formula, symmetry, method, lowest principal unscreened plasma frequency [eV]
orthorhombic Mg-Ni-Ag compound Mg3NiAg2, Cmmm, ML-r²SCAN, 6.7
CoRuSn4, I422, ML-r²SCAN, 3.0
orthorhombic zirconium germanide (ZrGe3), Immm, ML-r²SCAN, 4.2
orthorhombic hafnium zirconium scandium arsenide (HfZrSc4As4), Amm2, ML-r²SCAN, 2.0
orthorhombic Sr-Au compound SrAu4, Cmcm, ML-r²SCAN, 3.9
In36RuTe18Se17, P3m1, ML-r2SCAN+rVV10, 0.6
orthorhombic Ru-Rh-Ga compound Ru2RhGa3, Cmmm, ML-r²SCAN, 5.6
tetragonal nickel palladium telluride (NiPd5Te), I-4m2, ML-r²SCAN, 2.7
orthorhombic nickel silicide (Ni5Si), Cmmm, ML-r²SCAN, 4.3
orthorhombic calcium iridium silicide (Ca3IrSi), Cmcm, ML-r²SCAN, 1.9
Mn11FeCo5Rh, Imm2, ML-r²SCAN, 1.7
tetragonal lanthanum platinum rhodium carbide (LaPtRhC2), I-4m2, ML-r²SCAN, 3.7
tetragonal Y-Ga-Al compound Y2Ga8Al, P4/mmm, ML-r²SCAN, 5.3
tetragonal Sc-Mg compound Sc4Mg, I4/mmm, ML-r²SCAN, 1.7
orthorhombic lanthanum cobalt boride (La7Co2B2), Cmmm, ML-r²SCAN, 1.9
monoclinic neodymium lutetium indium oxide (NdLuIn2O2), C2/m, ML-r²SCAN, 1.1
rhombohedral Sc-Hf-Mn compound ScHf2Mn9, R-3m, ML-r²SCAN, 1.2
tetragonal Ca-Y-Sn compound CaY4Sn3, P4/mmm, ML-r²SCAN, 1.8
Ni2InSn, Pmm2, ML-r²SCAN, 4.1
tetragonal Y-Pd-Ga-Ag compound Y2Pd4GaAg3, P-4m2, ML-r²SCAN, 3.9
BiAg2GaSn, I4mm, ML-r²SCAN, 5.0
Ca4MgIrPd2Pt2, P4/mbm, ML-r²SCAN, 2.7
tetragonal calcium cobalt oxide (Ca3Co2O7), I4/mmm, ML-r2SCAN+U, 0.7
tetragonal Mo-Ni compound MoNi8, I4/mmm, ML-r²SCAN, 3.6
tetragonal lanthanum aluminum chloride (La5Al4Cl4), I4/mcm, ML-r2SCAN+rVV10, 1.4
orthorhombic Pd-Zn compound Pd3Zn, Cmmm, ML-r²SCAN, 5.6
UCuC2, P4/nmm, ML-r²SCAN, 1.4
orthorhombic Mg-Pd-In compound Mg8PdIn2, Immm, ML-r²SCAN, 5.1
hexagonal ordered Mg0.5Zn0.5Au, P63/mmc, ML-r²SCAN, 6.5
hexagonal Eu-Hg-Pb compound EuHgPb, P63mc, ML-r²SCAN, 1.4
monoclinic CaZrMn3Cr2As4, Pm, ML-r²SCAN, 1.0
tetragonal calcium platinum germanide (CaPtGe3), I4mm, ML-r²SCAN, 4.3